Tm3ZrN4 [Cmmm], (131) surface | ML-r2SCAN meta-GGA | E_surf: 1.40 J/m^2
SrLi2Se2 [P-3m1] | ML-r2SCAN+rVV10 | CBM effective mass: 0.49 m_e
LaScO3(100) (orthorhombic perovskite structure) with a Fe(110) overlayer | ML-r2SCAN+rVV10 with HSE06 band edges | ΦBn: 1.88 eV
amorphous Bi71Cu29 oxide | ML-r2SCAN with HSE06's shift (remark: a learned potential made the glass; this method failed a lab check) | estimated E_Tauc: 2.98 eV
Ga5H6Cl2N2 [Cmce] | ML-r2SCAN+rVV10 | estimated band-gap energy: 2.48 eV
As-Te-Si glass (32 at.% Te and 24 at.% Si, balance As) | ML-r2SCAN with HSE06's shift (remark: a learned potential made the glass; this method failed a lab check) | estimated E_Tauc: 0.97 eV
BaVO2(SeO3)F [Pbca], N_O center | ML-HSE06 hybrid DFT (remark: further charges may be stable) | (0/-) level relative to the valence band maximum: 2.21 eV
La2Ni4P3 [I-4m2] | ML-r2SCAN meta-GGA | ωp: 2.51 eV
Mo3H8C3O6 [Cc] | ML-r2SCAN+rVV10 | CBM effective mass: 8.5 m_e
fcc Pt, dilute Al solute | ML-r2SCAN meta-GGA | solution energy referenced to the solute's elemental chemical potential: -2.96 eV
LaY8Ni2Rh [C2/m] | ML-r2SCAN meta-GGA | shear modulus G: 20.7 GPa
NbTe2 on In2AsP(001) | ML-r2SCAN meta-GGA | interfacial energy: 0.66 J/m^2
SrNb2O6 [C2/m] | ML-HSE06 hybrid DFT | optical permittivity ε_opt: 3.67
Ta21Ti6In4Ru2 [I4/mmm], (100) surface | ML-r2SCAN+rVV10 | E_vac − EF: 4.13 eV
Y4Zr4N7 [P2/m] | ML-r2SCAN meta-GGA | estimated band-gap energy: 0.00 eV
RuSc in contact with a-SiO2 | ML-r2SCAN meta-GGA (remark: a learned potential made the glass; this method failed a lab check) | effective metal work function: 3.46 eV
CuCr2O6 [P-1] | ML-r2SCAN+U | compression modulus: 46.7 GPa
La4SnPS2 [P2/m] | ML-r2SCAN+rVV10, from the Fermi surface | average plasma frequency ωp: 3.05 eV
Si30.6Al7.6O40.2N21.6 glass | ML-r2SCAN meta-GGA (remark: a learned potential made the glass) | E_form: -2.20 eV atom⁻¹
Te4NbZr8 [R-3m] | ML-HSE06 hybrid DFT | estimated band-gap energy: 0.00 eV
InxGa1−xN (x = 0.125)/AlSb heterostructure grown on ZnO(0001) | ML-HSE06 with spin–orbit coupling (remark: this method failed a lab check) | valence band offset of In0.125Ga0.875N with respect to AlSb: -1.37 eV
LiCu3Ge2O6 [R-3c] | ML-r2SCAN meta-GGA | static relative permittivity: 10.3
Ni3O2 [P4/mbm] | ML-r2SCAN meta-GGA (remark: without LO-TO splitting) | highest-frequency Γ mode without LO–TO splitting: 587 cm-1
AuRhO3 [R-3] | ML-HSE06+D3 | estimated band-gap energy: 1.35 eV